Surrogate-model predictions

| crystal | method | remark | result |
|---|---|---|---|
| Ti<sub>3</sub>O(10-11) [P-31c]/TiO<sub>2</sub>(112) [I4<sub>1</sub>/amd] | ML-estimated r²SCAN+rVV10 | this method failed a lab check: work of separation | interface separation energy 2.7 J/m2 |
| Cs<sub>2</sub>PtC<sub>2</sub>(10-10) [P-3m1]/CdP<sub>2</sub>(110) [Pna2<sub>1</sub>] | ML-estimated r²SCAN+rVV10 | - | interface separation energy 0.6 J/m2 |
| Pnma BaI2(100) on Immm Na2PtO2(011) | ML-estimated r²SCAN+rVV10 | - | interface separation energy 0.4 J/m2 |
| R-3m RbLaO2(10-14) on Cmcm La3TaO7(001) | ML-estimated r²SCAN+rVV10 | - | interface separation energy 1.3 J/m2 |
| P6/mmm SrAg5(0001) on P-3m1 Sb2Te(0001) | ML-estimated r²SCAN+rVV10 | - | interface separation energy 1 J/m2 |
| Pd<sub>2</sub>Si(11-21) [P-62m]/ZnPtF<sub>6</sub>(01-12) [R-3] | ML-estimated r²SCAN+rVV10 | this method failed a lab check: work of separation | interface separation energy 1.1 J/m2 |
| CdBr<sub>2</sub>(0001) [P6<sub>3</sub>mc]/YTaO<sub>4</sub>(010) [P2/c] | ML-estimated r²SCAN+rVV10 | - | interface separation energy 0.3 J/m2 |
| Co<sub>2</sub>Al<sub>9</sub>(101) [P2<sub>1</sub>/c]/ZrB<sub>2</sub>(0001) [P6/mmm] | ML-estimated r²SCAN+rVV10 | - | interface separation energy 4.2 J/m2 |
| P4/mmm CoPt(001) on Pnma Cs2S(101) | ML-estimated r²SCAN+rVV10 | this method failed a lab check: work of separation | interface separation energy 0.6 J/m2 |
| SrPd<sub>2</sub>(100) [Fd-3m]/Ni<sub>2</sub>B(101) [I4/mcm] | ML-estimated r²SCAN+rVV10 | - | interface separation energy 2.8 J/m2 |
| CoPt(100) [P4/mmm]/AuSn<sub>4</sub>(001) [Ccce] | ML-estimated r²SCAN+rVV10 | - | interface separation energy 3.1 J/m2 |
| CoSi<sub>2</sub>(111) [Fm-3m]/ZrRu(100) [Pm-3m] | ML-estimated r²SCAN+rVV10 | - | interface separation energy 4.8 J/m2 |
| P21/m ZrSe3(001) on Pnma YScO3(100) | ML-estimated r²SCAN+rVV10 | - | interface separation energy 0.5 J/m2 |
| LuRh<sub>2</sub>(111) [Fd-3m]/CaGe<sub>2</sub>O<sub>5</sub>(010) [P-1] | ML-estimated r²SCAN+rVV10 | this method failed a lab check: work of separation | interface separation energy 1.8 J/m2 |
| Zr<sub>2</sub>Si(211) [I4/mcm]/NbN(10-10) [P-6m2] | ML-estimated r²SCAN+rVV10 | - | interface separation energy 3.3 J/m2 |
| Co<sub>2</sub>Si(100) [Pnma]/Ni<sub>3</sub>Se<sub>2</sub>(01-12) [R32] | ML-estimated r²SCAN+rVV10 | - | interface separation energy 2.4 J/m2 |
| Bi(0001) [R-3m]/Ta<sub>3</sub>AlC<sub>2</sub>(0001) [P6<sub>3</sub>/mmc] | ML-estimated r²SCAN+rVV10 | - | interface separation energy 1.4 J/m2 |
| P2/c ScNbO4(110) on Pnma ScAlO3(100) | ML-estimated r²SCAN+rVV10 | - | interface separation energy 1.8 J/m2 |
| F-43m SiC(110) on Fm-3m BaS(100) | ML-estimated r²SCAN+rVV10 | - | interface separation energy 1.3 J/m2 |
| BaNbO<sub>3</sub>(100) [Pm-3m]/Ta(110) [Im-3m] | ML-estimated r²SCAN+rVV10 | - | interface separation energy 3 J/m2 |
| MoO<sub>2</sub>(100) [P4<sub>2</sub>/mnm]/HfC(100) [Fm-3m] | ML-estimated r²SCAN+rVV10 | - | interface separation energy 1.4 J/m2 |
| P6/mmm AlB2(10-12) on Im-3m W(110) | ML-estimated r²SCAN+rVV10 | - | interface separation energy 4.1 J/m2 |
| SmRh(111) [Pm-3m]/TiAl(001) [P4/mmm] | ML-estimated r²SCAN+rVV10 | - | interface separation energy 4.2 J/m2 |
| Nb<sub>2</sub>AlC(0001) [P6<sub>3</sub>/mmc]/Cu(100) [Fm-3m] | ML-estimated r²SCAN+rVV10 | - | interface separation energy 4.3 J/m2 |
| Fm-3m YH2(110) on Pnnm RuAs2(001) | ML-estimated r²SCAN+rVV10 | this method failed a lab check: work of separation | interface separation energy 2.7 J/m2 |
| TbMg(100) [Pm-3m]/Mg(0001) [P6<sub>3</sub>/mmc] | ML-estimated r²SCAN+rVV10 | - | interface separation energy 1.6 J/m2 |
| Ti<sub>6</sub>O(10-10) [P-31c]/Ni<sub>3</sub>Si(100) [Pm-3m] | ML-estimated r²SCAN+rVV10 | - | interface separation energy 5.1 J/m2 |
| CuTe(001) [Pmmn]/KF(100) [Fm-3m] | ML-estimated r²SCAN+rVV10 | this method failed a lab check: work of separation | interface separation energy 0.2 J/m2 |
| HfN(100) [Fm-3m]/ZrAl<sub>3</sub>(001) [I4/mmm] | ML-estimated r²SCAN+rVV10 | - | interface separation energy 2.2 J/m2 |
| Nb<sub>2</sub>GaC(0001) [P6<sub>3</sub>/mmc]/Ni(110) [Fm-3m] | ML-estimated r²SCAN+rVV10 | - | interface separation energy 4.9 J/m2 |
| Cu(111) on B-ended MoB2(0001) (rhombohedral MoB2 structure) | ML-estimated r²SCAN+rVV10 | this method has passed no lab check, and failed one on pairs that react | work of interfacial separation per unit area 3.2 J/m2 |
| P63/mmc MoSe2(0001) on Pnna BiTaO4(010) | ML-estimated r²SCAN+rVV10 | - | interface separation energy 0.3 J/m2 |